Estimated by a model fitted to DFT

Calculations on the iodine–vacancy complex (I_O–Va_Ge) in hexagonal germanium oxide with ML-estimated DFT-HSE06 yield a binding energy of the complex (positive = bound) for I_O⁺¹ + Va_Ge⁻² → (I_O-Va_Ge)⁻¹ of 5.69 eV.
With surrogate DFT-r2SCAN, we obtain for Co migration by the vacancy mechanism in SiC in P63mc (4H, on C's site, paired with a vacancy of C, charge +3) a migration barrier of 5.52 eV.
Calculations on the vacancy–potassium complex (Va_Hf–Kᵢ) in monoclinic hafnium dioxide in P2₁/c with ML-predicted DFT-HSE06 yield a binding energy of the complex (positive = bound) for Va_Hf⁻⁴ + Kᵢ⁺¹ → (Va_Hf-Kᵢ)⁻³ of 3.35 eV.
With ML-estimated DFT-HSE06, we obtain for the niobium–iron complex (Nb_B–Feᵢ) in h-boron nitride a binding energy of the complex (positive = bound) for Fermi level at the conduction band minimum of 2.47 eV.
Calculations on the bromine–sulfur complex (Br_N–S_N) in β-trisilicon tetranitride with ML-DFT-HSE06 yield a binding energy of the complex (positive = bound) for neutral pair from neutral constituents of 0.46 eV.
With ML-predicted DFT-HSE06, we obtain for the scandium–yttrium complex (Sc_Zn–Y_Zn) in monoclinic indium gallium zinc oxide in P2/m (an ordered alloy) a binding energy of the complex (positive = bound) for Sc_Zn⁺¹ + Y_Zn⁺¹ → (Sc_Zn-Y_Zn)⁺² of -0.18 eV.
With ML-DFT-HSE06, we obtain for the arsenic–carbon complex (As_In–C_In) in indium monophosphide a binding energy of the complex (positive = bound) for neutral pair from neutral constituents of 0.65 eV.
Calculations on arsenic diffusing interstitially in elemental silicon (triply positive) with surrogate DFT-HSE06 yield a migration barrier of 1.43 eV.